Estimated by a model fitted to DFT

- Fddd TiSi2(010) on P63/mmc BN(0001): ML-estimated r²SCAN+rVV10 (remark: this method failed a lab check: work of separation) work of separation 0.35 J m-2
- Fm-3m Ir(111) on P6/mmm ZrB2(10-11): ML-estimated r²SCAN+rVV10 work of separation 4.85 J m-2
- film of Y(0001) on Mo-terminated A15-type Mo₃Si(001): ML-estimated r²SCAN+rVV10 (remark: this method has passed no lab check, and failed one on pairs that react) work of separation 3.14 J m-2
- Zr₃Te(101)/SrCuAs(10-12): ML-estimated r²SCAN+rVV10 (remark: this method failed a lab check: work of separation) work of separation 1.72 J m-2
- Ag₂O₃(010)/c-BN(100): ML-estimated r²SCAN+rVV10 work of separation 5.17 J m-2
- NbAs(101)/AlB₂(10-11): ML-estimated r²SCAN+rVV10 work of separation 1.95 J m-2
- P63/mmc Ho(0001) on P-62m Pd2Si(10-10): ML-estimated r²SCAN+rVV10 work of separation 3.86 J m-2
- NbGa₃(001)/In(110): ML-estimated r²SCAN+rVV10 work of separation 1.77 J m-2
- Na₃AgO₂(001)/tetragonal HfO₂(100): ML-estimated r²SCAN+rVV10 work of separation 1.16 J m-2
- TiS₂(0001)/AlN(0001)A: ML-estimated r²SCAN+rVV10 work of separation 1.62 J m-2
- ThNi₂(10-10)/ZrSi(010): ML-estimated r²SCAN+rVV10 work of separation 4.11 J m-2
- Ir(100)/AlInAs₂(100) [zincblende (110)]: ML-estimated r²SCAN+rVV10 (remark: this method failed a lab check: work of separation) work of separation 3.58 J m-2
- Ta(110)/Sb₂Te(0001): ML-estimated r²SCAN+rVV10 work of separation 2.64 J m-2
- Ru₇B₃(0001)/Li(111): ML-estimated r²SCAN+rVV10 work of separation 3.3 J m-2
- PaN(100)/Na(100): ML-estimated r²SCAN+rVV10 work of separation 0.54 J m-2
- HfSiS(001)/YZn(111): ML-estimated r²SCAN+rVV10 work of separation 1.32 J m-2
- TiGe₂(010)/SrSn(010): ML-estimated r²SCAN+rVV10 work of separation 0.99 J m-2
- Fe(111)/SrF₂(110): ML-estimated r²SCAN+rVV10 (remark: this method failed a lab check: work of separation) work of separation 0.57 J m-2
- DyCl₃(021)/rhombohedral LaAlO₃(10-14): ML-estimated r²SCAN+rVV10 work of separation 0.76 J m-2
- NbGa₃(001)/bcc W(111): ML-estimated r²SCAN+rVV10 work of separation 4.35 J m-2
- ZrB₂(0001)/CoSi(111): ML-estimated r²SCAN+rVV10 work of separation 5.08 J m-2
- NbRh₃(100)/Cs₂S(100): ML-estimated r²SCAN+rVV10 (remark: this method failed a lab check: work of separation) work of separation 0.65 J m-2
- HoTl(111)/HfRu(111): ML-estimated r²SCAN+rVV10 work of separation 3.49 J m-2
- Ti₃AlN(100)/RbYS₂(0001): ML-estimated r²SCAN+rVV10 (remark: this method failed a lab check: work of separation) work of separation 0.26 J m-2